Approximate values: calculated results with some random noise added.

The relative energy of the most stable configuration found at 4.17 Å separation (q = 0, closest pair set to zero) for N on O's site next to Si on Sc's site in cubic Sc2O3 (Ia-3), according to approximate r²SCAN, is about 0.4 eV.
The approximate r²SCAN number for the relative energy of the most stable configuration found at 4.55 Å separation (q = 0, closest pair set to zero) of a nearest-neighbor N_O–Ge_In pair in bixbyite In2O3 (Ia-3) is about 0.40 eV.
For P on Si's site next to P on Si's site in 3C-SiC (F-43m), approximate r²SCAN gives the relative energy of the most stable configuration found at 4.36 Å separation (q = +2, closest pair set to zero) as -0.2 eV.
System: a nearest-neighbor Ge_In–F_O pair in bixbyite In2O3 (Ia-3); functional: approximate r²SCAN; relative energy of the most stable configuration found at 4.28 Å separation (q = +2, closest pair set to zero): 0.22 eV.
The approximate r²SCAN result for the relative energy of the most stable configuration found at 3.42 Å separation (q = 0, closest pair set to zero) of a nearest-neighbor Si_Al–N_O pair in theta-Al2O3 is 1.0 eV.
As for a nearest-neighbor V_O–Ge_Y pair in cubic Y2O3 (Ia-3), the relative energy of the most stable configuration found at 4.51 Å separation (q = +3, closest pair set to zero) with approximate r²SCAN comes out at about 1.0 eV.
If approximate r²SCAN is used for a nearest-neighbor F_O–Ca_La pair in rhombohedral LaAlO3, the resulting relative energy of the most stable configuration found at 4.74 Å separation (q = 0, closest pair set to zero) is 0.0 eV.
